{"formula": "Cu(P) alloy at 750 K", "xc": "ML-r²SCAN", "GB segregation free energy [eV]": -0.84}
{"formula": "(001)-oriented CaLa4Ag5 surface", "sg": "#123", "xc": "ML-r²SCAN", "surface energy per unit area [J m-2]": 0.84}
{"formula": "FeTa electrode on ZrO2", "xc": "ML-r²SCAN", "remark": "a learned potential made the glass; this method failed a lab check", "WF_eff [eV]": 3.96}
{"formula": "junction between In0.75Al0.125Ga0.125As and InAsP (P fraction 0.8125), strained to InP (001)", "xc": "ML-HSE06 + spin-orbit coupling", "remark": "this method failed a lab check", "valence band discontinuity ΔEv (positive if higher in In0.75Al0.125Ga0.125As) [eV]": 0.33}
{"formula": "Ca3Mg2Zn3O8", "sg": "#44", "xc": "ML-r²SCAN", "average electron effective mass [m₀]": 0.37}
{"formula": "P63/mmc Lu(10-10) on P43212 CdAs2(001)", "xc": "ML-r2SCAN+rVV10", "remark": "this method failed a lab check", "W_sep [J m-2]": 2.41}
{"formula": "(100)-oriented Sr3Ca3Cu2Pt2O10 surface", "sg": "#4", "xc": "ML-r²SCAN", "Ead of H using r²SCAN [eV]": -0.49}
{"formula": "LiCa7Cu8Se16", "sg": "#8", "xc": "ML-HSE", "ΔHf [eV/atom]": -1.12}
{"formula": "AuAsO4", "sg": "C2/c", "case": "Cu on As's site", "xc": "ML-r2SCAN with HSE06 band edges", "remark": "further charges may be stable", "(0/−1) level relative to the valence band maximum [eV]": 1.81}
{"formula": "Ba2NbZnIn2AgIr", "sg": "C2/m", "xc": "ML-r²SCAN", "plasma frequency ωp [eV]": 2.31}
{"formula": "Sn3Al electrode on HfO2", "xc": "ML-r²SCAN", "remark": "a learned potential made the glass", "unrelaxed W_sep [J m-2]": 1.16}
{"formula": "ZnBeGe2N4", "sg": "I-4", "xc": "ML-HSE06 with spin-orbit coupling where it matters, averaged at 300 K, over all directions", "direction-averaged hole mass from HSE06 [m₀]": 0.98}
{"formula": "monolayer MoSe2 on TaSe2", "xc": "ML-r2SCAN+rVV10 with HSE06 band edges", "remark": "this method failed a lab check", "electron Schottky barrier [eV]": 1.58}
{"formula": "CdBe7Se8", "sg": "P4/n", "xc": "ML-r²SCAN", "static relative permittivity": 8.5}
{"formula": "Tl2GaBr3I", "sg": "#38", "xc": "ML-r2SCAN+rVV10", "average electron effective mass [m₀]": 0.65}
{"formula": "Ni4Pt5", "sg": "I4/mmm", "xc": "ML-r2SCAN+D4", "ΔHf [eV/atom]": -0.09}
{"formula": "ZnGa2S4", "sg": "I-42m", "case": "(211) surface, from the bulk band edges", "xc": "ML-r²SCAN", "ionisation energy [eV]": 6.88}
{"formula": "Cs2Rb3Na2Ag8Ta5O20", "sg": "#121", "xc": "ML-r2SCAN+rVV10, without spin-orbit coupling, averaged at 300 K, over all directions", "mean hole effective mass mh* [m₀]": 1.62}
{"formula": "amorphous La0.47Zr0.22Ge0.17Si0.14O1.765", "xc": "ML-r2SCAN with HSE06's shift", "remark": "a learned potential made the glass; this method failed a lab check", "predicted Eg (Tauc) [eV]": 5.48}
{"formula": "bilayer SiTe3", "xc": "ML-r2SCAN+rVV10", "remark": "this method failed a lab check", "work of separation W_sep [J m-2]": 0.316}
{"formula": "(100)-oriented Er2Rh6C surface", "sg": "#123", "xc": "ML-RPBE", "*CO adsorption energy ΔE from RPBE [eV]": -2.27}
{"formula": "Y4Sc2Zn6Pt3C9", "sg": "#35", "xc": "ML-r²SCAN", "bulk elastic modulus [GPa]": 132}
{"formula": "junction between SiGe (Ge fraction 0.75) and SiGe (Ge fraction 0.84375), strained to GaP (001)", "xc": "ML-HSE06 + spin-orbit coupling", "remark": "this method failed a lab check", "valence band discontinuity ΔEv (positive if higher in Si0.25Ge0.75) [eV]": -0.11}
{"formula": "MoSSe monolayer (Se side down) supported on Ir(101)", "xc": "ML-r2SCAN+rVV10 with HSE06 band edges", "remark": "this method failed a lab check", "electron Schottky barrier [eV]": 1.01}